Within ML-r2SCAN, AlV on top of a-ZrO₂ (remark: a learned potential made the glass; this method failed a lab check) is found to have an effective work function of 3.73 eV. Within ML-r2SCAN, TiMo on top of a-Al₂O₃ (remark: a learned potential made the glass; this method failed a lab check) is found to have an effective work function of 3.80 eV. Within ML-r2SCAN, crystalline HfZrN₂ on top of a-ZrO₂, with 4.5 O/nm² at the interface (remark: a learned potential made the glass; this method failed a lab check) is found to have an effective work function of 3.79 eV. Within ML-r2SCAN, Y₃Al on top of a-ZrO₂, with 2 O/nm² at the interface (remark: a learned potential made the glass; this method failed a lab check) is found to have an effective work function of 3.51 eV.